Calculated results with some random noise added

According to approximate HSE06, a complex of a substitutional Ge impurity at the Al site and a substitutional Cl impurity at the O site in α-Al2O3 has a binding energy (positive if they attract) (Cl_O(+1) + Ge_Al(-1) → Cl_O–Ge_Al(0)) of 0.9 eV.